# Machine-learning estimates for real and hypothetical materials (not calculations)

Zn2SiO4(21-31) on top of SrZn2P2(0001)
functional: ML-r²SCAN+rVV10 with HSE06 band edges
Ev(Zn2SiO4) - Ev(SrZn2P2): -2.8 eV

CdAl2GeAs4 (I-42m)
functional: ML-r²SCAN+rVV10
modulus of rigidity: 38 GPa

AgGaAlP5 (I-4)
functional: ML-DFT-r2SCAN
electron effective mass: 0.5 m0

SiO2/HfO2 (amorphous, oxide dipole layer with Ba/Be = 75/25)
functional: ML-DFT-r2SCAN
remark: a learned potential made the glass; this method failed a lab check; the HfO2 is largely crystalline
ΔVt: -1.16 V

Cs1 Hg1 Te3 Y1 (Cmcm)
functional: ML-r²SCAN+rVV10
incompressibility: 23 GPa

In(101) on Ta3N5(011) (pseudobrookite structure)
functional: ML-r²SCAN+rVV10 with HSE06 band edges
ΦBn: 0.0 eV

Al1 In1 Sb2 (R3m), Al-site Ag (Ag(Al)), at the allowed chemical potentials that minimize its formation energy
functional: ML-r²SCAN+rVV10 with HSE06 band edges
remark: further charges may be stable
defect formation energy with EF halfway between the VBM and CBM: 0.9 eV

Ga1 Rb1 Si7 Te12 (P1), temperature: 300
functional: ML-DFT-r2SCAN
isotope-pure κph at T = 300 K, averaged over directions (BTE, r2SCAN): 0.24 W m⁻¹ K⁻¹